Please note that all values here are machine-learned estimates of the indicated method's results, not actual calculations or measurements. Some random noise has been added.

Question: For Bi(0001) deposited over a sheet density of 1.0e15 S atoms per cm² on Fe2P-structured Pd₂Si(0001) (remark: this method has passed no lab check, and failed one on pairs that react), what is the work of separation after relaxation in ML-estimated r²SCAN+rVV10? Answer: 0.5 J m⁻².
For an interface holding 1.9e14 atoms/cm² of C between Sb(0001) and X1 oxyorthosilicate-structured La₂SiO₅(100) (remark: not checked against measurements), the work of separation after relaxation at the ML-estimated DFT (r2SCAN) level of theory is 0.4 J m⁻².
We report the ML-estimated r²SCAN+rVV10 work of separation after relaxation for Rh(111)/lithium niobate-structured LiNbO₃(112̄0) with B at 1/3 monolayer coverage between film and substrate (remark: this method failed a lab check: a work of adhesion's change between two substrates) as about 1.9 J m⁻².
For Tl(0001) bonded to Ga₂O₃(100) (β-gallia type) with 5.7e14 atoms/cm² of B in between (remark: not checked against measurements), the ML-estimated DFT (r2SCAN) interfacial work of separation (both surfaces relaxed, impurity retained by the one that binds it more strongly) is about 0.3 J m⁻².
Turning to Sr(001) on litharge-structured SnO(001) with 2.6e14 S atoms per square centimetre between them (remark: this method failed a lab check: a work of adhesion's change between two substrates), the ML-estimated r²SCAN+rVV10 relaxed film-substrate work of separation amounts to 0.5 J m⁻².
With the ML-estimated DFT (r2SCAN) functional, the relaxed adhesion energy (work per area to split the interface, minimized over which surface keeps the impurity) for the Nb(110)/rock salt-structured LiF(110) interface after the addition of 1.0e15 N atoms per square centimetre (remark: not checked against measurements) works out to 1.3 J m⁻².
As for fluorite-structured NiSi₂(110) coated with TiN(001), with N at 11.0 atoms per nm² at the boundary (remark: not checked against measurements), the relaxed work of adhesion with ML-estimated DFT (r2SCAN) comes out at 0.01 J m⁻².
[ML-estimated r²SCAN+rVV10] The relaxed separation work for a layer of Ag(111) on a substrate of TaN(101̄1) (ε-TaN type) with 6.6 Mn atoms per square nanometre sandwiched between them (remark: this method has passed no lab check, and failed one on pairs that react) is about 2.5 J m⁻².
ML-estimated r²SCAN+rVV10 work of separation (relaxed separated slabs minus the joined interface, per unit area, with the impurity on its preferred side) for Os(0001) in contact with W-terminated tungsten carbide-structured WC(0001) across an interface containing 3.4 atoms/nm² of O (remark: this method has passed no lab check, and failed one on pairs that react): about 3.9 J m⁻².
With exchange and correlation described by ML-estimated r²SCAN+rVV10, the work of separation (relaxed, with the impurity staying on whichever surface gives the lower energy) for NiAl(110) deposited over 4.2e14 atoms/cm² of Cl on aluminium diboride-structured YB₂(101̄1) (remark: this method has passed no lab check, and failed one on pairs that react) is 0.2 J m⁻².
This section concerns a film of Ni(001) on fluorite-structured SrF₂(111) with a sheet density of 1.3e15 Cl atoms per cm² at the interface (remark: this method failed a lab check: a work of adhesion's change between two substrates), whose interfacial work of separation (both surfaces relaxed, impurity retained by the one that binds it more strongly) in ML-estimated r²SCAN+rVV10 is 0.3 J m⁻².
For Rh(001) on Ga₂O₃(100) (β-gallia type) with 7.1e14 F atoms per square centimetre where the two meet (remark: this method failed a lab check: a work of adhesion's change between two substrates), we find the ML-estimated r²SCAN+rVV10 interfacial work of separation to be about 0.4 J m⁻².
The ML-estimated r²SCAN+rVV10 functional places the work of separation (relaxed separated slabs minus the joined interface, per unit area, with the impurity on its preferred side) for Sn(100) deposited over F at 8.4 atoms per nm² on SiC(112̄0) (4H type) (remark: this method failed its lab check) at 1.59 J m⁻².
